{"formula": "RaCe2EuO6", "sg": "Pmc21", "xc": "ML-HSE06", "formation energy [eV atom⁻¹]": -3.3}
{"formula": "Ti3SiC2/InGaP2 (001)", "xc": "ML-r²SCAN", "interfacial energy per unit area (γ_int) [J m-2]": -1.0}
{"formula": "perovskite SrBiO3 (010) with a TiO2 (112) (I41/amd) overlayer", "xc": "ML-r²SCAN+rVV10 with HSE06 band edges", "VBO (TiO2 − SrBiO3) [eV]": -1.7}
{"formula": "DyCuGe(10-10) surface", "sg": "P63mc", "xc": "ML-r²SCAN", "work function [eV]": 2.7}
{"formula": "C13H11Ga2NO3S2", "sg": "P-1", "xc": "ML-HSE06", "estimated band gap Eg [eV]": 3.5}
{"formula": "CuGa3Te5", "sg": "P213", "case": "substitutional Ni on the Cu site (Ni_Cu), in the growth that favours it most", "xc": "ML-r²SCAN+rVV10 with HSE06 band edges", "remark": "further charges may be stable", "defect formation energy E^f for a mid-gap Fermi level [eV]": 0.6}
{"formula": "Ta6ZnCu2Pt2Rh7", "sg": "P4/mmm", "xc": "ML-r²SCAN", "modulus of rigidity (G) [GPa]": 86}
{"formula": "Au (100)–single-layer Bi2Se3 interface", "xc": "ML-r²SCAN+rVV10 with HSE06 band edges", "remark": "this method failed a lab check", "Schottky barrier height for electrons [eV]": -0.7}
{"formula": "Ca4Nb2O9", "sg": "P-3c1", "xc": "ML-r²SCAN, quasi-harmonic to first order", "mean linear thermal expansion coefficient at 300 K from r2SCAN [10⁻⁶/K]": 9}
{"formula": "KLiInOsSe2O11", "sg": "P-1", "xc": "ML-r²SCAN, quasi-harmonic to first order", "mean linear thermal expansion coefficient at 300 K from r2SCAN [10⁻⁶/K]": 15}
{"formula": "HfZr2N3", "sg": "Pnma", "xc": "ML-r²SCAN", "compression modulus [GPa]": 268}
{"formula": "Al6Pt2SeS7", "sg": "R3m", "xc": "ML-r²SCAN", "high-frequency dielectric constant ε∞ (r2SCAN)": 6.6}
{"formula": "C15H8P2OS", "sg": "P21", "xc": "ML-r²SCAN+rVV10", "hole mass [mₑ]": 7}
{"formula": "Sc6Te2Se", "sg": "C2/m", "xc": "ML-r²SCAN", "estimated band gap Eg [eV]": 0.0}
{"formula": "ZnAl2SiN4", "sg": "I-4", "xc": "ML-r²SCAN", "estimated band gap Eg [eV]": 3.8}
{"formula": "Ni6InAs", "sg": "P4/mmm", "xc": "ML-HSE06", "estimated band gap Eg [eV]": 0.0}